Values estimated by a neural network for known or invented materials (not simulated directly):

With ML-DFT (r2SCAN), we obtain for the TaB₂–AlN(0001̄) interface an interface energy of 1.58 J/m².